Estimates, from a fitted model

# ML-estimated Knoop hardness [GPa]; ML-estimated bulk modulus B [gigapascals]; ML-estimated volume per atom [Å³]; ML-estimated room-temperature thermal conductivity [W/(cm K)]
Ho0.7Lu0.3 is 0.59 43 31 0.101
SnNiCo₂ is 3.9 180 12.9 0.50
ZrMn2Si2 (I4/mmm) is 9 140 14.4 0.145
CsH₂AsS₄ is 1.0 13 25 0.0108
DyB3N4 is 16 170 9.5 0.079
Ir₂Sc₂Co₂Sr₃O₁₃ is 10 150 12.1 0.0237
Cu₀.₇₉Ag₀.₂₁ is 2.7 130 12.9 2.73
Co1.22Cr0.78FeGe is 6.7 190 11.8 0.067
Al₁₂Gd is 3.3 78 18.0 0.326
SeO6 is 1.1 9 16.1 0.0251
Hf₀.₇₅Nb₀.₂₅B₂ is 21 260 9.6 0.85
Mg₄RbP₃ (P4/mmm, No. 123) is 3.6 35 24 0.0329
Ti₀.₄Al₀.₆N is 24 220 9.8 0.238
Ti₀.₁₉₅Te₀.₀₆₅Hf₀.₃₇Zr₀.₃₇NiSn is 6.6 120 18.6 0.0479
Pd₃Cr is 2.2 170 14.5 0.274
Sm₃S₃Xe₂F₇ is 2.9 44 20 0.0140